At the ML-r²SCAN level, a dilute Sc solute in Au (Fm-3m, no. 225) shows a heat of solution ΔH<sub>sol</sub> from the pure element of -2.5 eV. At the ML model of a learned potential level, a-Al–Mg–Si–Ta–O (12.3 at.% Al, 11.1 at.% Mg, 10.7 at.% Si, 4.2 at.% Ta and 61.6 at.% O) shows a mass per unit volume of 3.4 g/cm3. According to ML-r²SCAN, the (021) Pd<sub>2</sub>PtCu surface (Cmmm, no. 65) has a surface energy per unit area of 1.8 J/m². According to ML-r²SCAN, the GaP(100)–Pd<sub>2</sub>Ge interface has an interfacial energy of 1.0 J/m². At the ML-r2SCAN with HSE06's shift level, a-GeTeSe (atomic ratio Ge:Te:Se = 22:41:37) (remark: a learned potential made the glass; this method failed a lab check) shows a predicted Tauc optical gap of 1.0 eV. At the ML-r2SCAN and r2SCAN+rVV10 level, CoFe<sub>2</sub>S<sub>3</sub> (Imm2, no. 44) shows an electronic dielectric constant of 11. At the ML-r²SCAN level, ScRuZn (P63/mmc) shows a predicted energy gap of 0.0 eV. At the ML-r2SCAN and PBEsol+U level, BiSnSiPS<sub>6</sub> (R3, no. 146) shows a static relative permittivity of 23. At the ML-r2SCAN+rVV10 with HSE06 band edges level, Fd-3m Ag2MoO4(110) on P63mc GaN(11-20), fit 3 shows a ΔE<sub>v</sub> (Ag<sub>2</sub>MoO<sub>4</sub> relative to GaN) of -0.1 eV. According to ML-r2SCAN with HSE06 band edges, HfAl3 on GaSb(001) (remark: this method failed a lab check) has an electron Schottky barrier of 0.3 eV. At the ML-r²SCAN level, the (910) Ca<sub>3</sub>La<sub>3</sub>Zn<sub>8</sub>Cd<sub>2</sub>Fe<sub>8</sub> surface (Cm, no. 8) shows a surface energy per unit area of 1.1 J/m². At the ML-r2SCAN+U and HSE06 level, Cr<sub>2</sub>B<sub>3</sub>Mo<sub>3</sub>RhF<sub>18</sub> (P1, no. 1) shows a static relative permittivity of 4.4. According to ML-RPBE, the (231) Mn<sub>2</sub>FeAs<sub>2</sub> surface (Ibam, no. 72) has a RPBE adsorption energy of H of 0.0 eV. At the ML-r2SCAN+rVV10 with HSE06 band edges level, La(001) on Hf-ended SrHfO3(101) (orthorhombic perovskite structure) shows an electron Schottky barrier of 1.0 eV. At the ML-r2SCAN with HSE06 band edges level, the point defect Sn<sub>Mg</sub> in Ca<sub>6</sub>Mg<sub>2</sub>BeSn<sub>3</sub>N<sub>10</sub> (P1, no. 1) (at the defect's most favorable μ limit) (remark: further charges may be stable) shows a formation energy for E<sub>F</sub> in the middle of the band gap of 0.6 eV. According to ML-r2SCAN with HSE06 band edges, the point defect Vac<sub>O</sub> in Sr<sub>2</sub>Hf<sub>7</sub>O<sub>16</sub> (R-3, no. 148) (at the defect's most favorable μ limit) (remark: further charges may be stable) has a formation energy for E<sub>F</sub> in the middle of the band gap of -0.8 eV. At the ML-r²SCAN level, the (10-10) surface of Co3SnGe2 (P6/mmm) shows a work function φ of 4.5 eV. According to ML-r2SCAN and r2SCAN+rVV10, Ba<sub>10</sub>V<sub>6</sub>O<sub>25</sub> (P-6, no. 174) has an electronic dielectric constant of 3.6. According to ML-r2SCAN+rVV10, Be<sub>8</sub>Cu<sub>3</sub>Te<sub>2</sub>P<sub>15</sub> (P2, no. 3) has an E<sub>form</sub> of -0.3 eV per atom. At the ML-r²SCAN level, a dilute Zr solute in Mg (Fm-3m, no. 225) shows a heat of solution ΔH<sub>sol</sub> from the pure element of 0.6 eV. According to an ML model of a learned potential, a-Mg–Si–O–N (21.1 at.% Mg, 20.3 at.% Si, 52.8 at.% O and 5.9 at.% N) has a mass per unit volume of 2.7 g/cm3. At the ML-r2SCAN+rVV10 level, a-Zr–Si–B–O–N (25.6 at.% Zr, 5.3 at.% Si, 4.6 at.% B, 56.1 at.% O and 8.4 at.% N) (remark: a learned potential made the glass) shows an E of 124 GPa. According to ML-HSE06, RuTeS (Pbca, no. 61) has a predicted energy gap of 1.4 eV. At the ML-r2SCAN+D3 level, a-SiSeS (atomic ratio Si:Se:S = 12:43:45) (remark: a learned potential made the glass) shows a formation energy of -0.1 eV per atom.